Estimated by a model fitted to DFT

C2/m NbAs2(20-1) on P4/mmm NbIr(101) / ML-r2SCAN+rVV10 / interface separation energy: 3.15 J/m²
fcc Cu(110)/cubic LaSe(100) interface / ML-r2SCAN+rVV10 / interface separation energy: 1.65 J/m²